Estimated by a model fitted to DFT

Compound	Method	Remark	Work of separation [J/m2]
I41md NbP(001) on Cmcm TiSi2(010)	ML-estimated r2SCAN+rVV10	-	4.14
PdTe₂(0001)/RuAl(110)	ML-estimated r2SCAN+rVV10	-	2.05
Cr₃C₂(001)/HgIn(01-12)	ML-estimated r2SCAN+rVV10	-	2.46
YPd₃(111)/Hf₂Te(100)	ML-estimated r2SCAN+rVV10	-	2.36
Fe₃Al(110)/Ta(110)	ML-estimated r2SCAN+rVV10	-	4.68
Pt₃Si(110)/CaAg(010)	ML-estimated r2SCAN+rVV10	-	2.71
SrPd₂(110)/GaAs(110)	ML-estimated r2SCAN+rVV10	this method failed a lab check: work of separation	1.72
Zr₂InN(0001)/Ba₃V₂O₈(0001)	ML-estimated r2SCAN+rVV10	this method failed a lab check: work of separation	0.36
Fe(110) on HfO2(001) (tetragonal zirconia structure)	ML-estimated r2SCAN+rVV10	this method failed a lab check: a work of adhesion's change between two substrates	1.76
AuZn(100)/PbTe(100)	ML-estimated r2SCAN+rVV10	this method failed a lab check: work of separation	1.12
Ru₂B₃(10-12)/Ni₃S₂(10-11)	ML-estimated r2SCAN+rVV10	-	2.6
Fd-3m ZrMo2(111) on P63/mmc Sc2O2S(0001)	ML-estimated r2SCAN+rVV10	this method failed a lab check: work of separation	1.63
KDyS₂(0001)/Mg₂Sn(111)	ML-estimated r2SCAN+rVV10	-	0.71
PtGe₂(101)/NaRhO₂(10-14)	ML-estimated r2SCAN+rVV10	this method failed a lab check: work of separation	1.92
CuGaO₂(01-12)/Rb₂Te(110)	ML-estimated r2SCAN+rVV10	-	0.71
P63/mmc Mg(10-10) on I41/amd Sn(101)	ML-estimated r2SCAN+rVV10	-	1.33